Estimates, from a fitted model

# ML-estimated linear thermal expansivity [10⁻⁶ K⁻¹]; ML-estimated volume per atom [Å³ per atom]
CaLa2Sn: 13 33.5
As2Cu0.02Ag0.98P2O10: 9 12.48
Pd0.79Re0.21: 10 14.46
CuBr0.8Cl0.2: 15 22.6
TeW2: 8 19.72
B4Sn3O12: 7.6 10.44
Rb2BeC2O6: 27 14.84
V5F7: 13 11.84
CuIn0.98Ga0.02S2: 8 21.1
CuBiTe2: 16 28.4
Ca3.94Fe1.06P: 18 29.1
SrCd1.8Cu0.2B2O6: 9 12.40
Co4SiC4: 9 9.19
PbYb6S10: 13 22.6
Pr2Mg2Sn3O11: 8 12.41
CuPbF4: 17 14.03
ZrGa6Cl: 17 18.96
SrLi0.38Na0.62F2.8O0.1: 26 13.55
Sr2PBr3O11: 31 15.56
Ti2Nb2NiSe10: 14 20.8
KLaSiO4: 13 14.45
Ti(WO4)2: -8 16.56
K2YF6: 26 15.60
Ga0.6Al0.4: 20 18.12